Predictions of a model fitted to DFT for possibly hypothetical materials (not simulated directly):

cubic TiMo2Ge (Fm-3m), (1 0 0) slab by ML-r2SCAN meta-GGA → tensile surface stress averaged over directions 2.87 N/m
monoclinic SrZr(VO4)2 (C2/m), (0 0 1) slab by ML-r2SCAN meta-GGA → tensile surface stress averaged over directions -0.24 N/m
monoclinic Ag2HgSiSe2S2 (C2), (3 0 -1) slab by ML-r2SCAN meta-GGA → tensile surface stress averaged over directions 0.13 N/m
cubic HoCu8Ni2Au5 (F-43m), (1 1 0) slab by ML-r2SCAN meta-GGA → tensile surface stress averaged over directions 1.62 N/m